Estimates, from a fitted model

compound | ML-estimated Debye temperature Θ_D [K]
LaFe13 is 389
Eu2Re3Si5 is 300
Ba0.42Ni4Sb9.6Sn2.4 is 253
Ta0.9V0.1B2 is 672
EuFe3 is 264
GdSiPd is 266
Ti18CoSi5Mo2C13 is 690
YFeGe is 340
Gd3Lu(FeS3)4 is 294
CsSc2H7 is 366
Ga0.99Sb0.01 (space group Cmce) is 308
NbO4 is 303
BaHoAgSe3 is 210
Mo4.7Re0.3Si3 is 533
Li0.88Nb3O0.39N3.61 is 485
Rb3LaRu4O12 is 389